{"formula": "a-Hf0.64Sc0.28Zr0.08O0.74N0.74", "xc": "ML-r2SCAN+rVV10", "remark": "a learned potential made the glass", "formation energy per atom [eV atom⁻¹]": -2.72}
{"formula": "a-In2O3-SiO2-ZrO2 (molar ratio 52.7:41.2:6.1)", "xc": "ML-r2SCAN+rVV10", "remark": "a learned potential made the glass", "formation energy per atom [eV atom⁻¹]": -2.22}
{"formula": "amorphous Y37Hf30Ti28Si5 oxide", "xc": "ML-r2SCAN+rVV10", "remark": "a learned potential made the glass", "formation energy per atom [eV atom⁻¹]": -3.66}
{"formula": "a-Al2O3-SnO2-In2O3 (molar ratio 27.8:49.6:22.6)", "xc": "ML-r2SCAN+rVV10", "remark": "a learned potential made the glass", "formation energy per atom [eV atom⁻¹]": -2.26}
{"formula": "amorphous Zr34Hf28Al21Ta17 oxide", "xc": "ML-r2SCAN+rVV10", "remark": "a learned potential made the glass", "formation energy per atom [eV atom⁻¹]": -3.47}
{"formula": "amorphous Bi54Ti27Al19 oxide", "xc": "ML-r2SCAN+rVV10", "remark": "a learned potential made the glass", "formation energy per atom [eV atom⁻¹]": -2.28}
{"formula": "a-In2O3-La2O3-Ga2O3 (molar ratio 73:15:12)", "xc": "ML-r2SCAN+rVV10", "remark": "a learned potential made the glass", "formation energy per atom [eV atom⁻¹]": -2.10}
{"formula": "amorphous Si73Li16Al11 oxide", "xc": "ML-r2SCAN+rVV10", "remark": "a learned potential made the glass", "formation energy per atom [eV atom⁻¹]": -2.94}
{"formula": "amorphous Si70La17Zr13 oxide", "xc": "ML-r2SCAN+rVV10", "remark": "a learned potential made the glass", "formation energy per atom [eV atom⁻¹]": -3.19}
{"formula": "a-SiO2-HfO2-Al2O3 (molar ratio 50.3:38:11.7)", "xc": "ML-r2SCAN+rVV10", "remark": "a learned potential made the glass", "formation energy per atom [eV atom⁻¹]": -3.24}
{"formula": "W44Si20P18Ti18 metallic glass", "xc": "ML-r2SCAN", "remark": "a learned potential made the glass", "formation energy per atom [eV atom⁻¹]": -0.23}
{"formula": "amorphous La44Al43Zr13 oxynitride with 71% N", "xc": "ML-r2SCAN+rVV10", "remark": "a learned potential made the glass", "formation energy per atom [eV atom⁻¹]": -2.06}